Calculated results with some random noise added

Q: What does approximate HSE06 give for C on O's site next to Y on Al's site in α-Al2O3 (remark: C_O–Y_Al(+6) may not be converged; C_O–Y_Al(+4) may not be converged; the host may rearrange around C_O–Y_Al(+4); the host may rearrange around C_O–Y_Al(+6))?
A: The charge transition level (+6/+4) below the conduction band minimum is 6.56 eV.

Task: estimate the approximate HSE06 result for the 1NN complex of Ti substituting for Hf with Si on the Hf sublattice in polar orthorhombic HfO2 [Pca21].
Answer: transition level below conduction band (+1/0) 5.21 eV